Crystal	Space group	Functional	Remark	Result
F-43m ZnTe(100) on F-43m GaAs(100), fit 2	-	ML-r²SCAN+rVV10	this method failed a lab check	work of separation per unit area 1.9 J/m²
Hg<sub>3</sub>PtSb<sub>5</sub>	R3m, #160	ML-r²SCAN+rVV10	-	bulk modulus K 51 GPa